Machine-learning estimates for known or invented materials (not first-principles results)

compound, space group, functional, bulk modulus B [GPa]
Cu7Ge, #59, ML-DFT-PBEsol, 162
SrBaB2O6, #69, ML-DFT-r2SCAN, 68
CuTiSb2, #129, ML-DFT-r2SCAN, 91
Cu2VSc4S7, #166, ML-DFT-r2SCAN, 90
Cu4V2Na2BaO7, #19, ML-r2SCAN+rVV10, 67
Hf3Nd2O8Cl2, #60, ML-DFT-r2SCAN, 87
TaTi7C8, #2, ML-DFT-r2SCAN, 269
ZnHg3As2Cl2, #7, ML-DFT-r2SCAN, 23.2
Cr2Tm3B3C2S5, #129, ML-DFT-r2SCAN, 112
Ga8Gd7LaO24, #8, ML-r2SCAN+U, 193
Zr13Ti6N20, #87, ML-DFT-r2SCAN, 263
Ba2Sc5Si2, Cmcm, ML-DFT-r2SCAN, 35.5
Mg3Y2Al8Se8S10, R-3m, ML-DFT-r2SCAN, 30.8
Zn8AgCu2, #12, ML-DFT-r2SCAN, 106
LiYOTe, #129, ML-DFT-r2SCAN, 59
Sc2Mg2O5, #12, ML-DFT-r2SCAN, 156
SnPbPm3Ca3N2, #166, ML-r2SCAN+rVV10, 72
Zr2ZnSi3Ni2Ir5, #100, ML-DFT-r2SCAN, 233
AuGa2, R-3m, ML-DFT-r2SCAN, 87
Nb2SiTe4, P6322, ML-r2SCAN+D4, 45.7
MoTl2Se4, #8, ML-DFT-r2SCAN, 15.9
Ca6Mn3Ag9As3Pt, #123, ML-DFT-r2SCAN, 65
CuSbCrO4, R3, ML-r2SCAN+U, 136
Ca2Rh4Ge3Zn, P-4m2, ML-DFT-r2SCAN, 124